Rough figures, taken from calculations and perturbed at random

Formula; Space group; Case; Method; Remark; Result
bixbyite In2O3; Ia-3; substitutional Ga on the In site immediately neighbouring Ge at a site normally held by In; approximate HSE06; -; binding energy with the Fermi level at mid-gap -0.09 eV
β-Ga2O3; C2/m; nearest-neighbor pair of a vacant Ga site and Be replacing a Ga atom; approximate HSE06; "Be_Ga–v_Ga(-4) may not be converged; Be_Ga–v_Ga can rearrange into a lower defect; v_Ga can rearrange into a lower defect"; binding energy (positive if they attract) (Be_Ga(-1) + v_Ga(-3) → Be_Ga–v_Ga(-4)) -1.24 eV